Estimates from a network trained on simulations (not calculations).

ML-r2SCAN+rVV10 run on (01-12)-oriented In2Se surface (space group R-3m) finished: work function Φ = 3.83 eV